Compound	Space group	System	Theory	Remark	Result
tetragonal Zr<sub>3</sub>Si	P4<sub>2</sub>/n	-	ML-GGA-PBEsol	-	intrinsic resistivity at 300 K 192 uOhm cm
Hg8Cd7CuS16	C2/m	-	ML-HSE	-	estimated band gap 0.74 eV
hexagonal ScAu<sub>3</sub>Al<sub>2</sub>	P6<sub>3</sub>/mmc	-	ML-r²SCAN	-	plasma frequency 4.67 eV
rhombohedral Li<sub>2</sub>Pd<sub>2</sub>Al (0001)	R-3m	-	ML-r²SCAN	-	vacuum work function 2.67 eV
BaP2	I41/amd	(114) surface	ML-r²SCAN	-	vacuum work function 3.14 eV
C16H12CoN6S2	P63/mmc	(0001) surface	ML-r2SCAN+rVV10	-	ionization potential (IP) 4.65 eV
Ba2LaAg5S6	C2/m	N on S's site, in the growth that favours it most	ML-r2SCAN with HSE06 band edges	further charges may be stable	formation energy with the Fermi level at midgap 3.78 eV
amorphous Hf86La7Ba7 oxide	-	-	ML-r²SCAN	a learned potential made the glass	static dielectric constant 18.6
hexagonal La<sub>2</sub>PtAs<sub>2</sub>	P6<sub>3</sub>/mmc	-	ML-r²SCAN	-	plasma frequency 1.44 eV
hexagonal WTaB<sub>4</sub>	P6<sub>3</sub>cm	-	ML-r²SCAN	-	estimated band gap 0.00 eV
cubic Tb<sub>3</sub>Co<sub>4</sub>B<sub>3</sub>Ir<sub>8</sub> (310)	Pm-3m	-	ML-r²SCAN	-	vacuum work function 4.10 eV
amorphous Pb28Al28Ge27Zr17 oxide	-	-	ML-r2SCAN+rVV10	a learned potential made the glass	formation energy E<sub>f</sub> -2.44 eV per atom
tetragonal GdSbO<sub>4</sub>	P-42<sub>1</sub>m	-	ML-r2SCAN+rVV10	-	G-modulus 75 GPa
hexagonal Sr<sub>2</sub>Ni<sub>3</sub>Ge<sub>2</sub>Ru<sub>3</sub>	P6<sub>3</sub>/m	-	ML-r²SCAN	-	plasma frequency 2.18 eV
triclinic C<sub>16</sub>H<sub>19</sub>NO<sub>3</sub>	P-1	-	ML-r2SCAN+rVV10	-	hole mass 10.7 m0
rhombohedral Cr<sub>3</sub>Al<sub>13</sub>	R3c	Al_Cr + Cr_Al antisite pair, charge: 0	ML-r²SCAN	-	energy cost of swapping two nearby atoms 0.89 eV